Estimates, from a fitted model

# ML-estimated E_g [electronvolts]; ML-estimated incompressibility [gigapascals]
RbYTe3O8 is 3.5 36
GdTlSe2 is 1.6 41
RbEuTiSe4 is 0.9 27
Li3TeO4 is 4.3 80
Fe3WO6 is 1.7 150
Rb2Zn3Ge2Te8 is 1.2 19
Na3SmSnS5 is 2.5 36
BaSr2WO6 is 3.7 110
NdTeH is 1.7 70
MgCa2MoO6 is 2.7 140
As0.97Sb0.03S (#15) is 2.2 12
Bi3InS6 is 1.2 41
Nb1.8Tl3In0.2CuSe12 is 0.9 28
Mg2Ga2Se3S2 is 2.7 42
Ag2Er1.9Ho0.1GeSe6 is 1.6 55
TbGa3Fe4O12 is 2.1 200